These calculated values have been blurred a little, so none is exact

* monoclinic HfO2, pair made of silicon incorporated on the hafnium sublattice and copper in an interstitial position (Si(Hf)–Cu(i)): approximate HSE06 acceptor ionization energy (0/-) 4.06 eV
* 4H-SiC, pair made of arsenic incorporated on the silicon sublattice and a carbon vacancy (AsSi–VC): approximate HSE06 ε(3+/2+) − Ev 0.25 eV
* Si, tellurium at a substitutional site (TeSi): approximate HSE06 ε(2+/+) − Ev 0.79 eV
* α-quartz SiO2 [P3221], C on O's site next to Mg on Si's site: approximate HSE06 acceptor ionization energy (0/-) 5.16 eV